amorphous La54Si36Ti10 oxide by ML-r2SCAN+rVV10 (remark: a learned potential made the glass) → density 4.94 g/cm³
amorphous Si60Ni40 oxide by ML-r2SCAN+rVV10 (remark: a learned potential made the glass) → density 3.00 g/cm³
(MgO)0.773(Ta2O5)0.227 glass by ML-r2SCAN+rVV10 (remark: a learned potential made the glass) → density 5.84 g/cm³
amorphous Nb25Te75 by ML-r2SCAN+rVV10 (remark: a learned potential made the glass) → density 5.59 g/cm³
(SiO2)0.52(TeO2)0.48 glass by ML-r2SCAN+rVV10 (remark: a learned potential made the glass) → density 4.03 g/cm³
B27Te24Se24S25 glass (at.%) by ML-r2SCAN+rVV10 (remark: a learned potential made the glass) → density 3.74 g/cm³
amorphous Si50B41La9 oxide by ML-r2SCAN+rVV10 (remark: a learned potential made the glass) → density 2.54 g/cm³
Pt38Ni33Al18P11 glass (at.%) by ML-r2SCAN (remark: a learned potential made the glass) → density 12.38 g/cm³